compound, symmetry, system, method, remark, result
CaMnBeP2, P21/c, "(011) surface, from the bulk band edges", ML-DFT (r2SCAN), -, E_vac − E_VBM 3.86 eV
La3CdSmS7, "P1, #1", -, ML-DFT (r2SCAN), -, static dielectric constant κ 21.2
BaSn3S4, "Cm, #8", -, ML-hybrid DFT (HSE06), -, estimated energy gap 1.50 eV
EuPd2Cu, Pmmn, -, ML-DFT (r2SCAN), -, ħω_p 3.52 eV
C13H8Cl4N2, "P-1, #2", -, ML-r2SCAN+rVV10, -, effective hole mass 6.7 m0
MnCuPoRu, "P2_13, #198", -, ML-DFT (r2SCAN), -, static dielectric constant κ 30.9
Cs3Sr2F7, "C2/c, #15", -, ML-DFT (r2SCAN), -, effective hole mass 13.1 m0
amorphous SiO2/HfO2 with an oxide layer of 75% Sn and 25% B, -, -, ML-DFT (r2SCAN), a learned potential made the glass; this method failed a lab check; the HfO2 is largely crystalline, ΔVth -0.041 V
VPd12Sb3, "P4/mmm, #123", (001)-oriented surface, ML-DFT (r2SCAN), -, surface energy γ 1.21 J/m^2
Ti3V2N4, C2/m, "neutral N vacancy, N-rich", ML-DFT (r2SCAN), -, energy of formation 3.05 eV
AgIn2AsS2, I-4m2, "In and As on each other's sites, charge: 0", ML-r2SCAN+rVV10, -, swap energy ΔE_swap for two nearby atoms 1.95 eV
UAu2Gd, "Fm-3m, #225", (111)-oriented surface, ML-DFT (r2SCAN), -, vacuum work function 3.07 eV